Estimates from a network trained on simulations for possibly hypothetical materials:

orthorhombic magnesium thioaluminate (space group #62), (100)-oriented surface, from the bulk band edges / ML-r2SCAN / ionization potential (IP) 6.98 eV
CrScO3 (space group R-3c), (10-14) surface, from the bulk band edges / ML-r2SCAN+U / ionization potential (IP) 6.15 eV
hexagonal iron(III) fluoride (space group #194), (0001)-oriented surface, from the bulk band edges / ML-HSE06 / ionization potential (IP) 12.00 eV
MgSc2S4 (space group Fd-3m), (331) surface, from the bulk band edges / ML-HSE06 / ionization potential (IP) 6.61 eV